compound	functional	remark	barrier height for holes going from the first layer to the second layer [eV]
Si0.75Ge0.21875Sn0.03125/Si0.875Ge0.03125Sn0.09375 heterostructure, (001) orientation, at the in-plane lattice constant of Si0.5Ge0.5	ML-HSE06+SOC	this method failed a lab check	-0.02